Values estimated by a neural network for known or invented materials (not calculations)

Task: estimate the ML-r2SCAN meta-GGA result for tetragonal Mg3ZrIr4 [P4/mmm, No. 123].
Answer: bulk modulus 172 GPa